# Learned estimates of DFT results for known or invented materials

Calculations on orthorhombic Mg5HgTeS5 (Cmc2_1) with ML-r2SCAN+rVV10 yield a bulk modulus of 56 GPa. With ML-r2SCAN+rVV10, we obtain for Ta3Br8 (P-1) a hole mass of 7.1 m_e.